Surrogate-model predictions

1. Fm-3m Rb2PtCl6(111) on P21/m V2O5(001): surrogate r2SCAN+rVV10 work of separation 0.2 J/m²
2. cubic YSb(100)/tetragonal Sn(100): surrogate r2SCAN+rVV10 work of separation 0.8 J/m²
3. Fm-3m Co2MnGa(110) on Pm-3m CoGa(110): surrogate r2SCAN+rVV10 work of separation 4.4 J/m²
4. cubic CoCr2O4(100)/tetragonal NdOBr(001): surrogate r2SCAN+rVV10 work of separation 0.9 J/m²
5. I4/m Ti5Se4(100) on Pm-3m TmAu(110): surrogate r2SCAN+rVV10 work of separation 1.5 J/m²
6. tetragonal V8N(100)/cubic SnF3(100): surrogate r2SCAN+rVV10 (remark: this method failed a lab check: work of separation) work of separation 2.8 J/m²
7. orthorhombic MoGe2(101)/α-Ta(110): surrogate r2SCAN+rVV10 work of separation 4.1 J/m²
8. B2 NdHg(111)/cubic LaMg2(111): surrogate r2SCAN+rVV10 work of separation 1.8 J/m²
9. cubic MgAg(100)/orthorhombic LaRh(111): surrogate r2SCAN+rVV10 work of separation 1.8 J/m²
10. cubic LaRh2(110)/cubic CdSe(110): surrogate r2SCAN+rVV10 (remark: this method failed a lab check: work of separation) work of separation 1.8 J/m²
11. Sr(001) on B-ended MoB2(0001) (rhombohedral MoB2 structure): surrogate r2SCAN+rVV10 (remark: this method has passed no lab check, and failed one on pairs that react) work of separation 2.6 J/m²
12. hexagonal Ru(0001)/trigonal GaPO4(0001): surrogate r2SCAN+rVV10 (remark: this method failed a lab check: work of separation) work of separation 2.2 J/m²
13. Pnma Ni3B(010) on Fm-3m La(100): surrogate r2SCAN+rVV10 work of separation 3.9 J/m²
14. tetragonal ZrS(001)/A15 Nb3Te(100): surrogate r2SCAN+rVV10 work of separation 2.1 J/m²
15. cubic Fe4N(100)/cubic Cu3Au(111): surrogate r2SCAN+rVV10 work of separation 3.4 J/m²
16. MoSi2-type OsAl2(110)/tetragonal GeO2(100): surrogate r2SCAN+rVV10 work of separation 1.7 J/m²